Task: estimate the ML-r2SCAN meta-GGA result for PtPdTe2 (space group Pmma, #51).
Answer: plasma frequency 3.4 eV

Task: estimate the ML-r2SCAN meta-GGA result for Er2CuMg (space group I41/amd, #141).
Answer: plasma energy in r2SCAN 3.4 eV

Task: estimate the ML-r2SCAN meta-GGA result for BaSc2CoGe (space group P4/nmm, #129).
Answer: plasma frequency 2.2 eV

Task: estimate the ML-r2SCAN meta-GGA result for MgZr8Al4ZnAu4 (space group P63/mmc, #194).
Answer: plasma frequency 2.1 eV

Task: estimate the ML-r2SCAN meta-GGA result for BaCa3Pt (space group Pmn21, #31).
Answer: plasma frequency 1.9 eV

Task: estimate the ML-r2SCAN meta-GGA result for Fe8Co4Ni9B3 (space group R-3m, #166).
Answer: plasma energy in r2SCAN 3.4 eV

Task: estimate the ML-r2SCAN meta-GGA result for Pt3Si (space group Cmme, #67).
Answer: plasma frequency 2.9 eV

Task: estimate the ML-r2SCAN meta-GGA result for Ni4Ga3Pt (space group C2/c).
Answer: plasma frequency 4.3 eV

Task: estimate the ML-r2SCAN meta-GGA result for Hf5Sn2C3 (space group R-3m, #166).
Answer: plasma frequency 4.6 eV

Q: What does ML-r2SCAN meta-GGA give for MgNbAuZn (space group F-43m, #216)?
A: The plasma frequency is 3.2 eV.

Q: What does ML-r2SCAN meta-GGA give for Ti2MoHg2 (space group Cmmm, #65)?
A: The plasma frequency is 4.0 eV.

Task: estimate the ML-r2SCAN meta-GGA result for Sr2NiNb3Si4 (space group P-4m2, #115).
Answer: plasma frequency 2.6 eV

Q: What does ML-r2SCAN+rVV10 give for La6AsCl3Se2 (space group C2/m, #12)?
A: The plasma frequency is 3.3 eV.

Q: What does ML-r2SCAN meta-GGA give for Ga5Al (space group Cmmm)?
A: The plasma frequency is 9.9 eV.

Q: What does ML-r2SCAN meta-GGA give for Ca3Cu6Hf2 (space group Im-3m, #229)?
A: The plasma frequency is 2.6 eV.

Q: What does ML-r2SCAN meta-GGA give for Y6Pb2CN (space group R-3m, #166)?
A: The plasma frequency is 2.8 eV.